| Formula | Space group | System | Functional | Remark | Result |
|---|---|---|---|---|---|
| β-NaFeO2-type LiGaO2(010)–AgMg(110) interface | - | - | ML-r2SCAN+rVV10 with HSE06 band edges | - | barrier height ΦBn 1.20 eV |
| AlAs0.3125Sb0.6875/InP grown on GaSb(110) | - | - | ML-HSE06 + spin-orbit coupling | this method failed a lab check | conduction-band offset (InP minus AlAs0.3125Sb0.6875) -1.04 eV |
| Si0.71875Ge0.28125/Al0.4375Ga0.5625As grown on Si0.75Ge0.25(001) | - | - | ML-HSE06 + spin-orbit coupling | this method failed a lab check | conduction-band offset (Al0.4375Ga0.5625As minus Si0.71875Ge0.28125) 0.38 eV |
| Na2BeGe2S6 | Fdd2 | - | ML-hybrid DFT (HSE06) | - | predicted energy band gap 3.74 eV |
| Y6Sc5Ni2Te7W3S12 | Cm | - | ML-r2SCAN+rVV10 | - | shear modulus of elasticity 36.6 GPa |
| Ba3(PO4)2 | R-3m | Pr on Ba's site, in the growth that favours it most | ML-r2SCAN with HSE06 band edges | further charges may be stable | E_form (EF at midgap) 0.05 eV |
| CoSi3P3 | P2_1 | (201) slab, from the bulk band edges | ML-hybrid DFT (HSE06) | - | ionization potential (IP) 5.99 eV |
| AIS | I-42d | strontium incorporated on the silver sublattice | ML-hybrid DFT (HSE06) | further charges may be stable | trap level Et − Ev (1+/0) 1.45 eV |
| BiHgInS4 | C2/m | - | ML-r2SCAN+rVV10 | - | predicted energy band gap 1.44 eV |
| BaWO4(001)/trigonal SiO2(10-10) heterojunction | - | - | ML-r2SCAN+rVV10 with HSE06 band edges | - | valence-band offset (BaWO4 minus SiO2) 0.43 eV |
| a-Sc0.7Sn0.3O1.65 deposited on single-layer WSe2 | - | - | ML-r2SCAN with hybrid band edges | a learned potential made the glass; this method failed a lab check | conduction-edge offset (Sc0.7Sn0.3O1.65 minus WSe2) 0.66 eV |
| SrTeSe2 | Pm | F on Se's site | ML-DD-RSH-CAM | further charges may be stable | trap level Et − Ev (1+/0) 0.78 eV |